ML estimates for known or invented materials:

Calculations on monoclinic La5P4Se (P21/m, No. 11) with ML-r²SCAN+rVV10 yield an elastic tensor component C44 of 57 GPa.
Calculations on monoclinic Cs3LiNi7Se10 (P2/m, No. 10) with ML-r²SCAN+rVV10 yield an elastic tensor component C44 of 11 GPa.
Calculations on cubic Y4LaRu (F-43m, No. 216) with ML-r2SCAN yield an elastic tensor component C44 of 22 GPa.
Calculations on orthorhombic Ti2SnTeO8 (Cmmm, No. 65) with ML-r²SCAN+U yield an elastic tensor component C44 of 80 GPa.
Calculations on V4NiAg3 (P4/mmm) with ML-r2SCAN yield an elastic tensor component C44 of 62 GPa.
Calculations on Ba4SrIn6 (P-6m2) with ML-r2SCAN yield an elastic tensor component C44 of 14 GPa.
Calculations on monoclinic In3Zr2Fe2 (C2/m, No. 12) with ML-r2SCAN yield an elastic tensor component C44 of 58 GPa.
With ML-r2SCAN, we obtain for tetragonal La2Ir4CuAs3 (P-4m2, No. 115) an elastic tensor component C44 of 70 GPa.
Calculations on monoclinic GeRu2O6 (P2/c, No. 13) with ML-r2SCAN yield an elastic tensor component C44 of 146 GPa.
With ML-r2SCAN, we obtain for Ba3In12Sn11Pt2 (R3m) an elastic tensor component C44 of 16 GPa.
With ML-r2SCAN, we obtain for rhombohedral ScMnIrC2 (R-3m, No. 166) an elastic tensor component C44 of 60 GPa.
Calculations on orthorhombic Pd5CuGa6 (Cmmm, No. 65) with ML-r2SCAN yield an elastic tensor component C44 of 49 GPa.
Calculations on tetragonal Tl6Cu3Ge4Te4Se15 (I4/mcm, No. 140) with ML-r²SCAN+rVV10 yield an elastic tensor component C44 of 14 GPa.
Calculations on orthorhombic Hg3Tl (Cmcm, No. 63) with ML-r2SCAN yield an elastic tensor component C44 of 3 GPa.
Calculations on monoclinic Cs6Fe2O5 (Cm, No. 8) with ML-r²SCAN+U yield an elastic tensor component C44 of 9 GPa.
Calculations on hexagonal Ta2RhZn3 (P63/mmc, No. 194) with ML-r2SCAN yield an elastic tensor component C44 of 91 GPa.
With ML-r2SCAN, we obtain for cubic WSeS (tungsten sulfide selenide) (F-43m, No. 216) an elastic tensor component C44 of 31 GPa.
With ML-r2SCAN, we obtain for Ta2Ru5Si2P (P4/mbm) an elastic tensor component C44 of 118 GPa.
With ML-r2SCAN, we obtain for tetragonal Zr5Al3 (I4/mcm, No. 140) an elastic tensor component C44 of 59 GPa.
With ML-r2SCAN, we obtain for tetragonal TaNi2Zn2 (I4/mmm, No. 139) an elastic tensor component C44 of 99 GPa.
With ML-r²SCAN+rVV10, we obtain for monoclinic Ca2GaSiP (P21/m, No. 11) an elastic tensor component C44 of 26 GPa.
With ML-r2SCAN, we obtain for tetragonal LaAu4Ti3 (P4/mmm, No. 123) an elastic tensor component C44 of 36 GPa.
With ML-r2SCAN, we obtain for Li2Pt4NiZn3 (P-4m2) an elastic tensor component C44 of 66 GPa.
Calculations on orthorhombic GaAlI4 (Pna21, No. 33) with ML-r²SCAN+rVV10 yield an elastic tensor component C44 of 3 GPa.
Calculations on ScAgCu4In2 (Pmm2) with ML-r2SCAN yield an elastic tensor component C44 of 46 GPa.
Calculations on tetragonal Sr3ScGa4 (P4/mmm, No. 123) with ML-r2SCAN yield an elastic tensor component C44 of 37 GPa.
Calculations on YWNiSi2 (I-4m2) with ML-r2SCAN yield an elastic tensor component C44 of 96 GPa.
Calculations on ThRh5As2 (Immm) with ML-r2SCAN yield an elastic tensor component C44 of 63 GPa.
Calculations on monoclinic CsCuS4 (P2/c, No. 13) with ML-r2SCAN yield an elastic tensor component C44 of 10 GPa.
Calculations on tetragonal Mg6TiMoPt12 (P4/mmm, No. 123) with ML-r2SCAN yield an elastic tensor component C44 of 104 GPa.
Calculations on monoclinic RbHoAlSi3W3 (P21/c, No. 14) with ML-r2SCAN yield an elastic tensor component C44 of 41 GPa.
With ML-r2SCAN, we obtain for triclinic Zr3Pd4Sb4 (P-1, No. 2) an elastic tensor component C44 of 50 GPa.